crystal; theory; remark; work of separation [J/m²]
cubic TmAu(111)/cubic MgPd(100) junction; ML-r²SCAN+rVV10; this method failed a lab check; 3.30
hexagonal Zr5Si3(10-10)/orthorhombic K2PtS2(011) junction, lattice match 2; ML-r²SCAN+rVV10; this method failed a lab check; 1.40
rock-salt NbN(100)/hexagonal WSe2(0001) junction; ML-r²SCAN+rVV10; this method failed a lab check; 0.74
C2/m TaSb2(20-1) on Fm-3m ZnO(100); ML-r²SCAN+rVV10; this method failed a lab check; 0.57